Q: What does ML-r²SCAN give for SrPdTe [P63/mmc]?
A: The ionic dielectric constant is 7.9.

Q: What does ML-r2SCAN and HSE06 give for GdY3O6 [C2]?
A: The ionic dielectric constant is 9.3.